Surrogate-model predictions

formula	functional	ideal work of separation [J/m^2]
rhombohedral HgIn(01-12) on top of orthorhombic YGe(001)	ML-estimated r2SCAN+rVV10	1.42